# Approximate values from a learned model (not calculations)

crystal; symmetry; theory; predicted bandgap energy [eV]
P9F; R3; ML-HSE; 2.27
CsZrTaO5; Pna21; ML-HSE; 5.20
monoclinic Ag2CuSnTeS3; Cm; ML-HSE; 0.00
KNaGa2Sb8; Pmn21; ML-HSE; 0.86
orthorhombic PbAsO3; Pmma; ML-HSE; 3.56
cubic Be3Mn4Ge3O12S; P-43n; ML-HSE; 4.10
monoclinic Ti2Pt3Cu2 intermetallic; C2/m; ML-HSE; 0.00
monoclinic sodium cerium tantalum oxide NaCe2TaO6; P2_1/c; ML-HSE; 3.48